## F-43m ZnTe(110) on Pnma LaScO3(100)
ML-r²SCAN+rVV10 with HSE06 band edges results
valence band offset Ev(film) − Ev(substrate): 2.60 eV

## amorphous SiO₂–ZrO₂ (58 mol% SiO₂, 42 mol% ZrO₂)
ML-r²SCAN+rVV10 results
remark: a learned potential made the glass
Young's modulus: 80 GPa

## Lu₂Ti₄O₁₁ (space group C2/c), zirconium on the lutetium site (ZrLu)
ML-r²SCAN with HSE06 band edges results
remark: further charges may be stable
(+/0) charge transition level above the VBM: 4.17 eV

## ScMg₃Ag₂ (space group P6₃/mmc)
ML-DFT-r2SCAN results
electron-phonon resistivity at 300 K: 21.6 uOhm cm

## amorphous Si₀.₆₂Al₀.₃₈O₁.₀₄N₀.₅₁
an ML model of a learned potential results
density: 2.72 g/cc

## K (110)/LiTaO₃ (112̄0) interface
ML-r²SCAN+rVV10 with HSE06 band edges results
electron barrier height: 0.32 eV

## MgCd₇O₈ (space group P3m1), antisite cadmium on the magnesium sublattice (CdMg), growth conditions most conducive to defect formation
ML-r²SCAN with HSE06 band edges results
remark: further charges may be stable
ΔHf (EF = E_VBM + Eg/2): -0.02 eV

## amorphous Co₅₆Ga₂₃Ni₁₀B₁₁ (at.%)
ML-DFT-r2SCAN results
remark: a learned potential made the glass; the modulus is about 15% above a fully relaxed glass's
Young's modulus: 136 GPa

## amorphous ZnO–In₂O₃–SnO₂ (75.7 mol% ZnO, 18.3 mol% In₂O₃, 5.9 mol% SnO₂)
ML-r²SCAN+rVV10 results
remark: a learned potential made the glass
energy of formation: -1.63 eV per atom

## GeSb₂O₇ (space group P1̄)
ML-r²SCAN+rVV10 results
heat of formation: -1.61 eV per atom

## ScAlCr2S6 (space group Pbcm)
ML-DFT-r2SCAN results
predicted bandgap: 1.38 eV

## Au3Sn4 (space group R-3m)
ML-DFT-PBEsol results
predicted bandgap: 0.00 eV

## interface of MgSe₀.₀₆₂₅S₀.₉₃₇₅ with Ga₀.₆₂₅Al₀.₃₇₅As, (001) orientation, at the in-plane lattice constant of In₀.₂₀₅Ga₀.₇₉₅As
ML-HSE06 + spin-orbit coupling results
remark: this method failed a lab check
conduction band offset Ec(second layer) − Ec(first layer): -0.25 eV

## interface of Al₀.₈₁₂₅Ga₀.₁₈₇₅As₀.₂₅Sb₀.₇₅ with In₀.₅Al₀.₂₅Ga₀.₂₅As₀.₂₅P₀.₇₅, (001) orientation, at the in-plane lattice constant of AlAs₀.₉₃₇₅Sb₀.₀₆₂₅
ML-HSE06 + spin-orbit coupling results
remark: this method failed a lab check
conduction band offset Ec(second layer) − Ec(first layer): 0.04 eV

## interface of Ga₀.₆₂₅In₀.₃₇₅As with GaSb₀.₅As₀.₅, (001) orientation, at the in-plane lattice constant of AlAs₀.₈₇₅Sb₀.₁₂₅
ML-HSE06 + spin-orbit coupling results
remark: this method failed a lab check
valence band offset Ev(first layer) − Ev(second layer): -0.46 eV

## Pt₂Sn₃ on top of AlGaN₂ (101̄0)
ML-DFT-r2SCAN results
γ_int: 1.80 J/m²